Estimated by a model fitted to DFT

| formula | method | remark | ideal work of separation [J/m2] |
|---|---|---|---|
| Ti2InN(0001) [P6_3/mmc]/Nb6C5(021) [C2/m] | ML-estimated r2SCAN+rVV10 | - | 3.9 |
| Pm-3m HfRu(110) on P-3m1 Mg3Sb2(10-11) | ML-estimated r2SCAN+rVV10 | this method failed a lab check: work of separation | 1.9 |
| Hf2S(10-10) [P6_3/mmc]/BaMoO3(111) [Pm-3m] | ML-estimated r2SCAN+rVV10 | - | 2.1 |
| Fm-3m Al(111) on P42/mnm CoF2(101) | ML-estimated r2SCAN+rVV10 | this method failed a lab check: work of separation | 1.1 |
| FeAl6(100) [Cmcm]/BaBiO3(111) [C2/m] | ML-estimated r2SCAN+rVV10 | this method failed a lab check: work of separation | 3.7 |
| CdF2(110) [Fm-3m]/Na2PtO2(011) [Immm] | ML-estimated r2SCAN+rVV10 | - | 1.1 |
| ZrN(100) [Fm-3m]/KErTe2(10-14) [R-3m] | ML-estimated r2SCAN+rVV10 | this method failed a lab check: work of separation | 1 |
| PrHg(111) [Pm-3m]/PbF2(111) [Fm-3m] | ML-estimated r2SCAN+rVV10 | this method failed a lab check: work of separation | 1.9 |